Machine-learning estimates, not calculations

ML-estimated r2SCAN+rVV10 gives trigonal CaI<sub>2</sub>(0001) on top of hexagonal CaP(10-10) a work of separation of 0.33 J/m². ML-estimated r2SCAN+rVV10 predicts that R-3m KLuS2(0001) on P63/mmc SrIn2P2(0001) has a work of separation of 0.33 J/m². ML-estimated r2SCAN+rVV10 predicts that P63/mmc Ta4AlC3(0001) on I4/mmm Ca4As2O(101) (remark: this method failed a lab check: work of separation) has a work of separation of 1.84 J/m². ML-estimated r2SCAN+rVV10 gives β-Ta<sub>2</sub>N(0001) on top of rhombohedral Ni<sub>3</sub>C(10-14) a work of separation of 5.67 J/m². ML-estimated r2SCAN+rVV10 gives Chevrel-phase Mo<sub>3</sub>Te<sub>4</sub>(10-11) on top of hexagonal NbAu<sub>2</sub>(10-10) a work of separation of 2.17 J/m². ML-estimated r2SCAN+rVV10 gives P63/mmc Ho(0001) on Fm-3m BaS(100) (remark: this method failed a lab check: work of separation) a work of separation of 0.93 J/m². ML-estimated r2SCAN+rVV10 gives orthorhombic Nb<sub>3</sub>B<sub>4</sub>(001) on top of cubic LaSb(100) a work of separation of 2.77 J/m². ML-estimated r2SCAN+rVV10 predicts that cubic CuBr(100) on top of CrVO4-type InVO<sub>4</sub>(011) has a work of separation of 0.9 J/m². ML-estimated r2SCAN+rVV10 predicts that body-centered cubic Ta(110) on top of cubic ZrN(100) has a work of separation of 3.3 J/m². ML-estimated r2SCAN+rVV10 gives cubic FeRh(110) on top of tetragonal CuGaS<sub>2</sub>(101) (remark: this method failed a lab check: work of separation) a work of separation of 1.76 J/m². ML-estimated r2SCAN+rVV10 gives cubic YPd<sub>3</sub>(110) on top of inverse perovskite Ti<sub>3</sub>AlN(110) a work of separation of 5.08 J/m². ML-estimated r2SCAN+rVV10 predicts that polar orthorhombic ZrO<sub>2</sub>(110) on top of tetragonal PtS(101) has a work of separation of 1.25 J/m². ML-estimated r2SCAN+rVV10 gives P21/c Ca3WO6(001) on I-42d CuGaSe2(110) a work of separation of 0.96 J/m². ML-estimated r2SCAN+rVV10 gives B2 LiTl(100) on top of rhombohedral Ge<sub>4</sub>As<sub>2</sub>Te<sub>7</sub>(0001) (remark: this method failed a lab check: work of separation) a work of separation of 1.04 J/m². ML-estimated r2SCAN+rVV10 predicts that B32 LiGa(110) on top of trigonal Te(10-10) (remark: this method failed a lab check: work of separation) has a work of separation of 1.17 J/m². ML-estimated r2SCAN+rVV10 gives cubic C(110) on top of trigonal Li<sub>2</sub>CeN<sub>2</sub>(0001) a work of separation of 1.12 J/m². ML-estimated r2SCAN+rVV10 gives orthorhombic PtGe(101) on top of cubic C(111) (remark: this method failed a lab check: work of separation) a work of separation of 3.99 J/m². ML-estimated r2SCAN+rVV10 gives CrVO4-type InVO<sub>4</sub>(010) on top of orthorhombic SrZnO<sub>2</sub>(001) a work of separation of 2.26 J/m². ML-estimated r2SCAN+rVV10 gives P3121 GaAsO4(0001) on P3121 AlPO4(0001) a work of separation of 2.32 J/m². ML-estimated r2SCAN+rVV10 gives Fm-3m Ag(100) on I4/mmm CsAuCl3(112) (remark: this method failed a lab check: work of separation) a work of separation of 0.91 J/m². ML-estimated r2SCAN+rVV10 predicts that I4/mmm TiH2(101) on Pnma BaCO3(001) (remark: this method failed a lab check: work of separation) has a work of separation of 0.39 J/m². ML-estimated r2SCAN+rVV10 predicts that body-centered cubic W(100) on top of wurtzite-stannite Cu<sub>2</sub>CdSiSe<sub>4</sub>(010) (remark: this method failed a lab check: work of separation) has a work of separation of 2.49 J/m². ML-estimated r2SCAN+rVV10 gives Pm-3n Nb3Au(110) on Pnma GdGaO3(100) (remark: this method failed a lab check: work of separation) a work of separation of 2.71 J/m². ML-estimated r2SCAN+rVV10 gives CsCl-type TiTc(111) on top of orthorhombic CsPbBr<sub>3</sub>(010) (remark: this method failed a lab check: work of separation) a work of separation of 1.69 J/m².